crystal & functional & remark & static relative permittivity \\
\hline
a-In$_{37}$N$_{25}$P$_{38}$ (density 2.343 g/cm³) & ML-r2SCAN meta-GGA & a learned potential made the glass & 17.4 \\
amorphous Ti58Si33Ta9 oxide & ML-r2SCAN meta-GGA & a learned potential made the glass & 13.8 \\
a-Nb$_{2}$O$_{5}$-SiO$_{2}$-Al$_{2}$O$_{3}$ (34.8 mol% Nb$_{2}$O$_{5}$ and 16.7 mol% Al$_{2}$O$_{3}$, balance SiO$_{2}$) & ML-r2SCAN meta-GGA & a learned potential made the glass & 9.9 \\
a-Si$_{0.66}$H$_{0.34}$ (density 2.140 g/cm³) & ML-r2SCAN meta-GGA & a learned potential made the glass & 12.8 \\
a-SnO$_{2}$-La$_{2}$O$_{3}$-SiO$_{2}$-Al$_{2}$O$_{3}$ (25.1 mol% SiO$_{2}$, 16.2 mol% La$_{2}$O$_{3}$ and 3.6 mol% Al$_{2}$O$_{3}$, balance SnO$_{2}$) & ML-r2SCAN meta-GGA & a learned potential made the glass & 14.4 \\
a-Ta$_{2}$O$_{5}$-BaO-HfO$_{2}$ (32.5 mol% Ta$_{2}$O$_{5}$ and 19.9 mol% HfO$_{2}$, balance BaO) & ML-r2SCAN meta-GGA & a learned potential made the glass & 15.1 \\
a-TiO$_{2}$-Al$_{2}$O$_{3}$-HfO$_{2}$ (14.9 mol% Al$_{2}$O$_{3}$ and 10.3 mol% HfO$_{2}$, balance TiO$_{2}$) & ML-r2SCAN meta-GGA & a learned potential made the glass & 22.4 \\
amorphous Nb65Ta24Ti11 oxide & ML-r2SCAN meta-GGA & a learned potential made the glass & 23.3 \\
a-As$_{41}$Ge$_{15}$Se$_{24}$Te$_{20}$ & ML-r2SCAN meta-GGA & a learned potential made the glass & 14.7 \\
amorphous Na$_{2}$O/Bi$_{2}$O$_{3}$/B$_{2}$O$_{3}$-doped WO$_{3}$ (9.4 mol% Na$_{2}$O, 5.9 mol% Bi$_{2}$O$_{3}$ and 2.4 mol% B$_{2}$O$_{3}$) & ML-r2SCAN meta-GGA & a learned potential made the glass & 11.3 \\
a-La$_{2}$O$_{3}$-HfO$_{2}$-Y$_{2}$O$_{3}$ (30.3 mol% La$_{2}$O$_{3}$ and 21.2 mol% Y$_{2}$O$_{3}$, balance HfO$_{2}$) & ML-r2SCAN meta-GGA & a learned potential made the glass & 21.8 \\
amorphous Sn46In45Al9 oxide & ML-r2SCAN meta-GGA & a learned potential made the glass & 15.0 \\